Machine-learning estimates, not calculations

- alpha-quartz SiO2, B-Sr pair (B(Si)–Sr(Si)): ML-predicted HSE06 hybrid DFT (remark: shallow levels aren't counted) (0/-1) level's depth below the conduction band minimum 5.29 eV
- hexagonal BN, Co-O pair (Co(i)–O(i)): estimated HSE06 hybrid DFT (remark: shallow levels aren't counted) (+1/0) level's depth below the conduction band minimum 2.93 eV
- sapphire (Al2O3), K-K pair (K(Al)–K(i)): estimated HSE06 hybrid DFT (remark: shallow levels aren't counted) (+2/+1) level's depth below the conduction band minimum 7.75 eV
- GaN, Na-Y pair (Na(Ga)–Y(Ga)): surrogate HSE06 hybrid DFT (remark: shallow levels aren't counted) (0/-1) level's depth below the conduction band minimum 2.51 eV